The ML-estimated hardness H of CoS1.064Se0.266 is 614 HV (room temperature).
Correction: the ML-estimated indentation hardness of LiGa12 is 16 GPa.